Estimated by a model fitted to DFT

With ML-predicted r2SCAN meta-GGA, we obtain for Ni interstitial migration in InP (q = +1) a migration barrier of 0.5 eV.

Calculations on Zr interstitial migration in ZnSe (q = 0) with ML-r2SCAN meta-GGA yield a migration barrier of 1.21 eV.

With estimated r2SCAN meta-GGA, we obtain for Si interstitial migration in corundum Al₂O₃ (q = +2) a migration barrier of 2.61 eV.

With estimated r2SCAN meta-GGA, we obtain for Ca interstitial migration in rutile GeO₂ (q = +2) a migration barrier of 0.66 eV.

With estimated r2SCAN meta-GGA, we obtain for Te interstitial migration in bixbyite Y₂O₃ (q = -2) a migration barrier of 1.51 eV.

With ML-HSE06 hybrid DFT, we obtain for Pd interstitial migration in cuprite Cu₂O (q = +1) a migration barrier of 0.56 eV.

With ML-estimated r2SCAN meta-GGA, we obtain for Ti interstitial migration in zinc-blende ZnS (q = 0) a migration barrier of 1.19 eV.

Calculations on vacancy-assisted diffusion of substitutional Cl on C sites in 3C-SiC (q = -1) with estimated HSE06 hybrid DFT yield a migration barrier of 4.15 eV.

Calculations on P migration by the vacancy mechanism in Ru (space group P63/mmc) (hcp, on Ru's site, paired with a vacancy of Ru) with estimated r2SCAN meta-GGA yield a migration barrier of 1.71 eV.

Calculations on Zn migration by the vacancy mechanism in TaC (space group Fm-3m) (rock-salt, on Ta's site, paired with a vacancy of Ta) with surrogate r2SCAN meta-GGA yield a migration barrier of 4.22 eV.

Calculations on Cr migration by the vacancy mechanism in C (space group Fd-3m) (diamond-cubic, on C's site, paired with a vacancy of C, charge -2) with surrogate r2SCAN meta-GGA yield a migration barrier of 7.27 eV.

With ML-estimated r2SCAN meta-GGA, we obtain for Cu interstitial migration in wurtzite BeO (q = +2) a migration barrier of 0.88 eV.

Calculations on S interstitial migration in AlAs (q = +1) with ML-estimated r2SCAN meta-GGA yield a migration barrier of 1.29 eV.

Calculations on Pd interstitial migration in bulk 2H-WS₂ (q = +1) with estimated r2SCAN meta-GGA yield a migration barrier of 0.76 eV.

Calculations on vacancy-assisted diffusion of substitutional Si on F sites in fluorite-type CaF₂ (q = -2) with ML-estimated HSE06 hybrid DFT yield a migration barrier of 2.79 eV.

With surrogate HSE06 hybrid DFT, we obtain for Sn interstitial migration in rhombohedral LaAlO₃ (q = +4) a migration barrier of 2.02 eV.

With ML-predicted r2SCAN meta-GGA, we obtain for vacancy-assisted diffusion of substitutional Re on Sc sites in bixbyite Sc₂O₃ (q = +1) a migration barrier of 3.06 eV.

With ML-HSE06 hybrid DFT, we obtain for H interstitial migration in α-quartz SiO₂ (q = -1) a migration barrier of 0.74 eV.

Calculations on Sb interstitial migration in ZnTe (q = +1) with estimated r2SCAN meta-GGA yield a migration barrier of 0.67 eV.

With ML-estimated HSE06 hybrid DFT, we obtain for Au migration by the interstitial mechanism in HfSiO4 (space group I41/amd) (zircon-type, charge +3) a migration barrier of 1.09 eV.

Calculations on Fe interstitial migration in orthorhombic YF₃ (q = +1) with estimated HSE06 hybrid DFT yield a migration barrier of 1.08 eV.

Calculations on Ar interstitial migration in AlN (q = 0) with surrogate r2SCAN meta-GGA yield a migration barrier of 0.98 eV.

Calculations on vacancy-assisted diffusion of substitutional Ge on C sites in rock-salt TiC with estimated r2SCAN meta-GGA yield a migration barrier of 4.81 eV.

Calculations on vacancy-assisted diffusion of substitutional Sc on Si sites in fluorite-type NiSi₂ with surrogate r2SCAN meta-GGA yield a migration barrier of 1.96 eV.

With ML-HSE06 hybrid DFT, we obtain for Mn interstitial migration in rhombohedral YOF (q = 0) a migration barrier of 1.95 eV.

Calculations on Cu interstitial migration in zinc-blende BN (q = 0) with estimated r2SCAN meta-GGA yield a migration barrier of 0.59 eV.

With ML-estimated r2SCAN meta-GGA, we obtain for Pd interstitial migration in β-Si₃N₄ (q = +1) a migration barrier of 0.18 eV.

With ML-predicted r2SCAN meta-GGA, we obtain for Y migration by the vacancy mechanism in ZrN (space group Fm-3m) (rock-salt, on N's site, paired with a vacancy of N) a migration barrier of 4.1 eV.

Calculations on vacancy-assisted diffusion of substitutional Br on O sites in β-Ga₂O₃ (q = +3) with ML-HSE06 hybrid DFT yield a migration barrier of 2.12 eV.

With ML-r2SCAN meta-GGA, we obtain for Ru interstitial migration in GaN (q = 0) a migration barrier of 1.49 eV.

Calculations on Si interstitial migration in rutile TiO₂ (q = +2) with ML-predicted HSE06 hybrid DFT yield a migration barrier of 1.05 eV.

Calculations on Zr migration by the interstitial mechanism in WSe2 (space group P63/mmc) (bulk 2H, charge 0) with ML-predicted HSE06 hybrid DFT yield a migration barrier of 1.69 eV.